At the ML-r2SCAN level, an orthorhombic Pr2PdSnO7(011) slab (Imma, No. 74) shows a surface formation energy of 1.4 J/m^2.